Surrogate-model predictions

crystal, theory, remark, result
P4/mbm V3B2(110) grown on P6/mmm NbAu2(10-10), estimated r2SCAN+rVV10, -, separation work 5 J/m²
P4/mbm Mo3B2(100) on C2/c GdNbO4(110), estimated r2SCAN+rVV10, this method failed a lab check: work of separation, separation work 1.8 J/m²
Fm-3m ZrB12(110) on Pm-3m AuZn(110), estimated r2SCAN+rVV10, -, separation work 2.7 J/m²
P-3m1 CaCd2Sb2(01-11) grown on F-43m BeS(110), estimated r2SCAN+rVV10, -, separation work 0.3 J/m²
P63/mmc La(0001) grown on Pm-3m TiIr3(100), estimated r2SCAN+rVV10, -, separation work 4.2 J/m²
Fm-3m Ni(110) grown on Pm-3m CoAl(111), estimated r2SCAN+rVV10, -, separation work 5.1 J/m²
P6/mmm YbSi2(10-11) grown on Fm-3m Pt(111), estimated r2SCAN+rVV10, -, separation work 3.9 J/m²
I4/mcm Mo2B(211) grown on P6/mmm TaB2(0001), estimated r2SCAN+rVV10, -, separation work 5.7 J/m²
C2/m Ni3Sn4(001) on Pmmn Ag3Sn(100), estimated r2SCAN+rVV10, -, separation work 1.6 J/m²
Ibam V6Si5(110) grown on P-62m TaN(11-20), estimated r2SCAN+rVV10, -, separation work 3.1 J/m²
C2/m TaAs2(20-1) on P63/m PrBr3(10-10), estimated r2SCAN+rVV10, this method failed a lab check: work of separation, separation work 0.3 J/m²
F-43m CdS(110) grown on Fm-3m Na2Te(110), estimated r2SCAN+rVV10, -, separation work 0.5 J/m²
I4/mmm Ba3In2O6(001) grown on I-4 ZnIn2Se4(100), estimated r2SCAN+rVV10, -, separation work 0.3 J/m²
Pb(001) in contact with MgTiO3(10−14), estimated r2SCAN+rVV10, this method failed a lab check: a work of adhesion's change between two substrates, ideal work of separation (W_sep) 0.4 J/m²
Fm-3m Cu(100) grown on Fm-3m K2Te(111), estimated r2SCAN+rVV10, this method failed a lab check: work of separation, separation work 0.6 J/m²
I41/amd YPO4(110) grown on C2/c BiO2(100), estimated r2SCAN+rVV10, -, separation work 0.3 J/m²